ML estimates for known or invented materials:

Calculations on Ba6 Co1 In1 Sr1 Zn1 (P4/mmm, #123) with ML-r2SCAN meta-GGA yield an elastic tensor component C<sub>33</sub> of 28 GPa. With ML-r2SCAN meta-GGA, we obtain for Cu4 Ni2 Pb1 S8 Sn1 (P4mm, #99) an elastic tensor component C<sub>33</sub> of 106 GPa. Calculations on Ba1 Ga2 Mg1 P1 (P4/mmm, #123) with ML-r2SCAN meta-GGA yield an elastic tensor component C<sub>33</sub> of 93 GPa. With ML-r2SCAN meta-GGA, we obtain for Al3 Cu1 Pd2 V4 (P6<sub>3</sub>mc, #186) an elastic tensor component C<sub>33</sub> of 241 GPa. Calculations on Ir2 La3 Mg2 Si4 (Immm, #71) with ML-r2SCAN meta-GGA yield an elastic tensor component C<sub>33</sub> of 165 GPa. Calculations on Mg2NbPt2N3 (P4/mmm) with ML-r2SCAN meta-GGA yield an elastic tensor component C<sub>33</sub> of 418 GPa. With ML-r2SCAN meta-GGA, we obtain for Ca1 Mn3 Sc2 (P6/mmm, #191) an elastic tensor component C<sub>33</sub> of 99 GPa. Calculations on PtAuZn (Pmn21) with ML-r2SCAN meta-GGA yield an elastic tensor component C<sub>33</sub> of 235 GPa.